# Estimates from a network trained on simulations for real and hypothetical materials

formula	space group	theory	linear spin-splitting coefficient for holes [eV Å]
AcLi3N2	Ia-3	ML-r²SCAN+SOC	0.0000
Ag2BaSe2	P-3m1	ML-r²SCAN+SOC	0.0000
NaICl4	I4/mcm	ML-r²SCAN+SOC	0.0000
C5H8O3S2	P21/c	ML-r²SCAN+SOC	0.0000